1. TiVGa₂ in P-42m: ML-r2SCAN meta-GGA reflectance (550 nm) 50.3 %
2. K₄HfTe₄ in I-42m: ML-r2SCAN+rVV10 volume 41.8 Å³ per atom
3. Ti₄VIr₅ in P4/mmm: ML-r2SCAN meta-GGA width of hyperbolic range 0.000 eV
4. WAs₅ in P6₃22: ML-r2SCAN meta-GGA Debye temperature of the mean phonon frequency 323 K